Surrogate-model predictions

B2 TbMg (110)/tetragonal TiAlN2 (001) [rock salt (100)] stack by estimated r²SCAN+rVV10 -> work of separation 2.06 J/m²
cubic ScAs (100)/cubic Ir (100) stack by estimated r²SCAN+rVV10 -> work of separation 3.77 J/m²
Ba(110) on Al-ended Ti2AlN(0001) (211 MAX structure) by estimated r²SCAN+rVV10 (remark: this method has passed no lab check, and failed one on pairs that react) -> work of separation 1.51 J/m²
cubic Si (110)/trigonal CaI2 (0001) stack by estimated r²SCAN+rVV10 -> work of separation 0.2 J/m²
I4/m Hf5Te4(110) on Fm-3m LaS(100) by estimated r²SCAN+rVV10 -> work of separation 0.87 J/m²
Ir (001) on top of O-terminated delafossite-type PtCoO2 (01−11) by estimated r²SCAN+rVV10 (remark: this method has passed no lab check, and failed one on pairs that react) -> work of separation 2.9 J/m²
cubic SrPd2 (100)/orthorhombic RuAs2 (101) stack by estimated r²SCAN+rVV10 (remark: this method failed a lab check: work of separation) -> work of separation 2.29 J/m²
rock-salt GdSb (100)/hexagonal CdSe (10-10) stack by estimated r²SCAN+rVV10 (remark: this method failed a lab check: work of separation) -> work of separation 0.84 J/m²
Be (0001) on top of rhenium diboride-type ReB2 (11−20) by estimated r²SCAN+rVV10 (remark: this method has passed no lab check, and failed one on pairs that react) -> work of separation 4.33 J/m²
monoclinic Ba2Bi2O5 (10-1)/orthorhombic Sr3As4 (010) stack by estimated r²SCAN+rVV10 -> work of separation 0.84 J/m²
L21 Co2FeGa (100)/rock-salt TbN (100) stack by estimated r²SCAN+rVV10 (remark: this method failed a lab check: work of separation) -> work of separation 2.74 J/m²
hexagonal Y5Ge3 (10-10)/bcc Cs (110) stack by estimated r²SCAN+rVV10 -> work of separation 0.69 J/m²
Pm-3m YMg(110) on Pm-3m ScPt(110) by estimated r²SCAN+rVV10 -> work of separation 2.22 J/m²
Zr(0001) on CaWO4(001) (scheelite structure) by estimated r²SCAN+rVV10 (remark: this method failed a lab check: a work of adhesion's change between two substrates) -> work of separation 2.16 J/m²
Rh (111) on top of Al-terminated 211 MAX-type Ti2AlN (0001) by estimated r²SCAN+rVV10 (remark: this method has passed no lab check, and failed one on pairs that react) -> work of separation 4.91 J/m²
Cmcm BaPd(010) on I-43d Bi4Si3O12(100) by estimated r²SCAN+rVV10 (remark: this method failed a lab check: work of separation) -> work of separation 1.57 J/m²
tetragonal Ir3Si (001)/orthorhombic Nb5B6 (010) stack by estimated r²SCAN+rVV10 -> work of separation 5.69 J/m²
Fd-3m LaPt2(110) on P6/mmm ZrB2(0001) by estimated r²SCAN+rVV10 -> work of separation 4.09 J/m²
hexagonal TiB2 (10-11)/antifluorite K2S (111) stack by estimated r²SCAN+rVV10 (remark: this method failed a lab check: work of separation) -> work of separation 0.44 J/m²
tetragonal Ta4N5 (100)/tetragonal La2O2Te (101) stack by estimated r²SCAN+rVV10 (remark: this method failed a lab check: work of separation) -> work of separation 1.4 J/m²
B27-TiB (001)/hcp Er (0001) stack by estimated r²SCAN+rVV10 -> work of separation 3.74 J/m²
L12 HfIr3 (111)/trigonal Hf2N2S (0001) stack by estimated r²SCAN+rVV10 (remark: this method failed a lab check: work of separation) -> work of separation 2.68 J/m²
Cu (001) on top of M′-fergusonite-type YTaO4 (010) by estimated r²SCAN+rVV10 (remark: this method failed a lab check: a work of adhesion's change between two substrates) -> work of separation 0.87 J/m²
cubic Laves phase HfMo2 (100)/cubic Ca (100) stack by estimated r²SCAN+rVV10 -> work of separation 2.61 J/m²